Task: estimate the ML-r2SCAN+rVV10 with HSE06 band edges result for monolayer GaS on Bi(0001) (remark: this method failed a lab check).
Answer: electron Schottky barrier 0.48 eV

Task: estimate the ML-r2SCAN+rVV10 with HSE06 band edges result for 1L WSSe (Se side down) contacted by IrTe2 (remark: this method failed a lab check).
Answer: electron Schottky barrier 1.45 eV